Machine-learning estimates, not calculations

Compound; Space group; System; Functional; Result
4H-silicon carbide; -; defect pair of a substitutional P impurity at the Si site and the Cu interstitial (P_Si–Cu_i); ML-HSE; binding energy (positive if bound) for E_F = E_v + E_g/2 -0.42 eV
monoclinic hafnia; P21/c; defect pair of a substitutional C impurity at the O site and a substitutional W impurity at the Hf site (C_O–W_Hf); ML-HSE; binding energy (positive if bound) for (C_O-W_Hf)^{3-} from C_O^{2-} + W_Hf^{1-} -0.04 eV
β-gallium(III) oxide; C2/m; defect pair of a substitutional Ca impurity at the Ga site and a substitutional Sn impurity at the Ga site (Ca_Ga–Sn_Ga); surrogate HSE; binding energy (positive if bound) for (Ca_Ga-Sn_Ga)^{0} from Ca_Ga^{1-} + Sn_Ga^{1+} 0.42 eV
wurtzite gallium nitride; P63mc; defect pair of the Be interstitial and the O interstitial (Be_i–O_i); ML-estimated HSE; binding energy (positive if bound) for neutral defects 3.99 eV